{"compound": "Ba15Yb2Si9F7", "space_group": "P4/mmm", "method": "ML-HSE06", "estimated Eg [eV]": 0.00}
{"compound": "triclinic Tl2AgGa3Al4O12", "space_group": "P1", "method": "ML-HSE06", "estimated Eg [eV]": 4.17}